Calculated results with some random noise added

wurtzite AlN (P63mc), Ga on Al's site next to S on N's site by approximate HSE06 → E_bind (positive = bound) for Ga_Al⁰ + S_N¹⁺ ⇌ (Ga_Al-S_N)¹⁺ -0.06 eV
HfSiO4 (I41/amd), F on O's site next to Si on Hf's site by approximate HSE06 (remark: the host may rearrange around Si_Hf(+2)) → E_bind (positive = bound) for Fermi energy at the valence band edge 0.68 eV
alpha-quartz silicon(IV) oxide (No. 154), nearest-neighbor Zr_Si–V_O pair by approximate HSE06 → E_bind (positive = bound) for neutral pair from neutral constituents -0.13 eV
hafnium zirconate (No. 7), nearest-neighbor La_Hf–Y_Zr pair, ordered alloy by approximate HSE06 → E_bind (positive = bound) for La_Hf¹⁻ + Y_Zr¹⁻ ⇌ (La_Hf-Y_Zr)²⁻ -0.33 eV
monoclinic hafnium(IV) oxide, nearest-neighbor Ca_Hf–Mg_Hf pair by approximate HSE06 (remark: the host may rearrange around Ca_Hf–Mg_Hf(-2)) → E_bind (positive = bound) for Ca_Hf²⁻ + Mg_Hf⁰ ⇌ (Ca_Hf-Mg_Hf)²⁻ 0.55 eV
indium gallium zinc oxide (No. 10), nearest-neighbor N_O–Si_Ga pair, ordered alloy by approximate HSE06 → E_bind (positive = bound) for N_O¹⁺ + Si_Ga¹⁺ ⇌ (N_O-Si_Ga)²⁺ 0.14 eV
beta-trisilicon tetranitride, nearest-neighbor Al_Si–Mg_Si pair by approximate HSE06 → E_bind (positive = bound) for neutral pair from neutral constituents 0.4 eV
β-Ga2O3 (C2/m), In on Ga's site next to Ti on Ga's site by approximate HSE06 → E_bind (positive = bound) for In_Ga⁰ + Ti_Ga⁰ ⇌ (In_Ga-Ti_Ga)⁰ -0.03 eV
sapphire (aluminum(III) oxide), nearest-neighbor C_O–Zr_Al pair by approximate HSE06 → E_bind (positive = bound) for C_O⁰ + Zr_Al¹⁺ ⇌ (C_O-Zr_Al)¹⁺ 0.76 eV
diamond cubic elemental silicon, nearest-neighbor C_Si–Naᵢ pair by approximate HSE06 → E_bind (positive = bound) for Fermi energy at the valence band edge -0.12 eV